Values estimated by a neural network for real and hypothetical materials (not first-principles results)

triclinic NaZn$_8$Cu$_2$As$_5$Se$_6$ in P1 by ML-r2SCAN and r2SCAN+rVV10 -> electronic permittivity 9.5
Pb-C metallic glass (18 at.% C, balance Pb, 2.293 g/cc) by ML-r2SCAN+rVV10 (remark: a learned potential made the glass) -> Young's modulus 44.4 GPa